Calculated results with some random noise added

## 4H-SiC, B_Si-B_Si complex
approximate HSE06 results
binding energy (positive if they attract) (between neutral defects): 1.5 eV

## polar orthorhombic HfO2, F on the O sublattice immediately neighbouring Sc at a site normally held by Hf
approximate HSE06 results
binding energy when E_F lies at mid-gap: 0.64 eV

## HfZrO4 in Pc, substitutional Ti on the Hf site directly beside the Y_Zr substitutional defect, an ordered alloy
approximate HSE06 results
remark: the host may rearrange around Ti_Hf–Y_Zr(+1)
+1/0 charge-state transition energy above the VBM: 0.74 eV

## diamond cubic Si in Fd-3m, Au_Si substitution next to phosphorus substituting for silicon
approximate HSE06 results
energy lowering upon pairing, Au_Si(-1) + P_Si(+1) → Au_Si–P_Si(0): 0.8 eV

## α-Al2O3 in R-3c, first-neighbour pair formed by the N-on-O substitution and Ca on the Al sublattice
approximate HSE06 results
remark: Ca_Al–N_O(+5) may not be converged; Ca_Al–N_O(+4) can rearrange into a lower defect; Ca_Al–N_O(+4) may not be converged; the host may rearrange around Ca_Al–N_O(+4)
charge transition level (+5/+4) below the conduction band minimum: 8.3 eV

## C in Fd-3m, complex of a Ge atom occupying a C site and N on the C site
approximate HSE06 results
complex binding energy, Ge_C(0) + N_C(0) → Ge_C–N_C(0): 1.45 eV

## α-quartz SiO2 in P3221, Sn at a site normally held by Si as a nearest neighbour of substitutional N on the O site
approximate HSE06 results
remark: the host may rearrange around N_O–Sn_Si(+3); N_O–Sn_Si(+3) may not be converged
reaction energy gain for N_O(+1) + Sn_Si(0) + 2 h⁺ → N_O–Sn_Si(+3): 0.74 eV

## monoclinic ZrO2, one C atom in place of a host O atom paired with substitutional Cl on the O site at nearest-neighbour distance
approximate HSE06 results
remark: the host may rearrange around C_O–Cl_O(+7); C_O–Cl_O(+7) may not be converged; a level of C_O–Cl_O may be missing
ε(+7/+4) measured down from the conduction band edge: 2.65 eV